{"compound": "monoclinic Ba3In2(VO4)4", "space_group": "P2_1/c", "system": "calculated at 300 K", "method": "ML-r2SCAN meta-GGA", "c-axis lattice thermal conductivity [W/(m K)]": 1.24}
{"compound": "BiIn3Te6", "space_group": "R3m", "system": "at 300 K", "method": "ML-r2SCAN meta-GGA", "c-axis lattice thermal conductivity [W/(m K)]": 0.42}
{"compound": "K6WN4", "space_group": "P42/nmc", "system": "at 300 K", "method": "ML-r2SCAN meta-GGA", "c-axis lattice thermal conductivity [W/(m K)]": 1.44}
{"compound": "monoclinic SrAgScTe3", "space_group": "P2_1/m", "system": "calculated at 300 K", "method": "ML-r²SCAN+rVV10", "c-axis lattice thermal conductivity [W/(m K)]": 0.91}
{"compound": "orthorhombic Sr2SnS4", "space_group": "Ama2", "system": "calculated at 300 K", "method": "ML-r²SCAN+rVV10", "c-axis lattice thermal conductivity [W/(m K)]": 0.82}
{"compound": "monoclinic Ba2GdSbO6", "space_group": "P2_1/c", "system": "calculated at 300 K", "method": "ML-r2SCAN meta-GGA", "c-axis lattice thermal conductivity [W/(m K)]": 1.96}
{"compound": "Zn2Ge2As3P", "space_group": "C2", "system": "at 300 K", "method": "ML-r2SCAN meta-GGA", "c-axis lattice thermal conductivity [W/(m K)]": 19.7}
{"compound": "AlS2", "space_group": "Pmmn", "system": "at 300 K", "method": "ML-r²SCAN+rVV10", "c-axis lattice thermal conductivity [W/(m K)]": 4.0}
{"compound": "triclinic AgTi4(PO4)6", "space_group": "P-1", "system": "calculated at 300 K", "method": "ML-r2SCAN meta-GGA", "c-axis lattice thermal conductivity [W/(m K)]": 1.64}
{"compound": "tetragonal Ba2Ra4Po3O3", "space_group": "P4/nmm", "system": "calculated at 300 K", "method": "ML-r2SCAN meta-GGA", "c-axis lattice thermal conductivity [W/(m K)]": 0.83}
{"compound": "hexagonal MgMoAs2", "space_group": "P6_3mc", "system": "calculated at 300 K", "method": "ML-r2SCAN meta-GGA", "c-axis lattice thermal conductivity [W/(m K)]": 9.9}
{"compound": "rhombohedral NaSc9UO17", "space_group": "R-3", "system": "calculated at 300 K", "method": "ML-r2SCAN meta-GGA", "c-axis lattice thermal conductivity [W/(m K)]": 4.8}